{"compound": "AgCPH2S2", "space_group": "I-42d, #122", "method": "ML-DFT-r2SCAN", "combined IR intensity of all vibrational modes [km/mol]": 1580}
{"compound": "BaCuAs2O7", "space_group": "P-1", "method": "ML-r2SCAN and HSE06", "combined IR intensity of all vibrational modes [km/mol]": 5834}
{"compound": "CuTiTaO5", "space_group": "Pnma, #62", "method": "ML-r2SCAN+U and HSE06", "combined IR intensity of all vibrational modes [km/mol]": 11334}
{"compound": "BaCu2SiSeS3", "space_group": "P1, #1", "method": "ML-DFT-r2SCAN", "combined IR intensity of all vibrational modes [km/mol]": 2152}
{"compound": "AgFeF7", "space_group": "Pnma", "method": "ML-r2SCAN and HSE06", "combined IR intensity of all vibrational modes [km/mol]": 3360}
{"compound": "K2Mg3F8", "space_group": "C2/m, #12", "method": "ML-DFT-r2SCAN", "combined IR intensity of all vibrational modes [km/mol]": 2938}
{"compound": "MgCdGe2As4", "space_group": "I-4, #82", "method": "ML-r2SCAN+rVV10 and r2SCAN", "combined IR intensity of all vibrational modes [km/mol]": 1520}
{"compound": "AgCO2", "space_group": "Cc, #9", "method": "ML-DFT-r2SCAN", "combined IR intensity of all vibrational modes [km/mol]": 2847}